A fitted model's guesses for known or invented materials

[ML-DFT-r2SCAN] Er(SeO₃)F (010) surface (space group Pnma, orthorhombic), from the bulk band edges (remark: 4f levels left out): ionization energy = 7.6 eV
[ML-DFT-r2SCAN] disodium disulfate (space group Pnma, orthorhombic): electronic permittivity by r2SCAN = 2.2
[ML-r2SCAN+rVV10 with HSE06 band edges] Fe(110) on BaO(001) (rock salt structure): electron barrier = 0.7 eV
[ML-DFT-r2SCAN] FeCo₆Al₅ (space group Cmmm, orthorhombic): plasma frequency = 3.4 eV
[ML-r2SCAN+rVV10] Hf₂S(0001) on a rhombohedral Ga₂O₃(10-11) substrate, coincidence cell 2 (remark: this method failed a lab check): work of separation = 4.1 J/m²
[ML-DFT-r2SCAN] Sr₅AuCo₄ (001) surface (space group I4/m, tetragonal): adsorption energy of F by r2SCAN = -2.9 eV
[ML-DFT-r2SCAN] Si3TcSnPdPt4 (space group P4/n): plasma frequency = 3.4 eV
[ML-DFT-HSE06] Ag₂ZnSiSe₂S₂ (001) surface (space group C2, monoclinic), from the bulk band edges: ionization energy = 5.8 eV
[ML-HSE06 + SOC] In0.375Al0.625As/Al0.1875Ga0.8125As0.9375Sb0.0625 on InP(001) (remark: this method failed a lab check): electron barrier from the first layer into the second = -0.3 eV
[ML-DFT-r2SCAN] LiMg₂GaS₄ (103) surface (space group I-4, tetragonal): surface energy = 0.7 J/m2
[ML-r2SCAN with hybrid band edges] a-Hf₀.₇Dy₀.₃O₁.₈₅–4H-SiC interface (remark: a learned potential made the glass; this method failed a lab check; 4f levels left out): electron barrier = 0.6 eV
[ML-DFT-r2SCAN] LaC2 on Si(110), with segregated Y: interface energy = -0.2 J/m²
[ML-DFT-HSE06] La₅Ge₆BTe₁₂ (space group P3m1, trigonal): predicted band gap = 0.9 eV
[ML-DFT-r2SCAN] KSbSe₂ (110) surface (space group C2/c, monoclinic): ionization energy = 4.0 eV
[ML-DFT-r2SCAN] Sc₆GeAs₃P₂ (space group C2/m, monoclinic), neutral V_Ge, Ge-rich: defect formation energy = 1.1 eV
[ML-DFT-r2SCAN] amorphous Si–Sr–O–N (28.4 at.% Si, 12.8 at.% Sr, 37 at.% O and 21.7 at.% N) (remark: a learned potential made the glass): formation energy = -2.3 eV/atom